Estimates, from a fitted model

# ML-estimated thermal conductivity [W/(m K)]
LuGa3B4O12 (R32, #155): 5.2
Sr2Tm2O5 (Pna21, #33): 2.06
Y2TeO2: 5.01
WYb2O6: 3.59
IrHfSb: 7.5
BaFPbBiS3: 0.71
Tm3Al5O12: 8.9
CsLuMo2O8: 2.17
Cu0.3Ca0.7MgSi2O6: 4.28
AgSe3Br: 0.463
Se5Sb2: 0.96
SbIn0.24Al0.76O4: 19.3
Cu0.88Ag0.1In0.99Ga0.01Te2: 2.58
CuAs2: 12.7
NiAlCrO4: 7.7
Al3ErMg4O10: 3.90